These calculated values have been blurred a little, so none is exact

Q: What does approximate HSE06 give for P on Si's site next to a vacancy of Si in α-quartz SiO2 in P3221 (remark: P_Si–v_Si(+1) may not be converged)?
A: The donor level (+/0) below Ec is 5.04 eV.

Task: estimate the approximate HSE06 result for Al incorporated on the Zr sublattice (AlZr) in ordered Hf0.5Zr0.5O2 in #7 (an ordered alloy) (remark: the host may rearrange around Al_Zr(+1)).
Answer: donor level (+/0) below Ec 4.77 eV

Q: What does approximate HSE06 give for N incorporated on the Se sublattice (NSe) in 2H-tungsten diselenide?
A: The acceptor level (0/-) below Ec is 1.56 eV.

Q: What does approximate HSE06 give for the Au–In complex (AuSi–InSi) in silicon-I?
A: The double acceptor level (-/2-) below Ec is 0.26 eV.

Task: estimate the approximate HSE06 result for the S–W complex (SO–WHf) in m-hafnium oxide (remark: S_O–W_Hf(+8) may not be converged; S_O–W_Hf(+6) may not be converged; the host may rearrange around S_O–W_Hf(+6); the host may rearrange around S_O–W_Hf(+8); a level of S_O–W_Hf may be missing).
Answer: transition level (8+/6+) below Ec 4.65 eV

Q: What does approximate HSE06 give for the O–Zr complex (ON–ZrAl) in w-aluminum nitride?
A: The donor level (+/0) below Ec is 1.12 eV.

Task: estimate the approximate HSE06 result for H at an interstitial site (H_i) in cubic boron arsenide.
Answer: donor level (+/0) below Ec 0.68 eV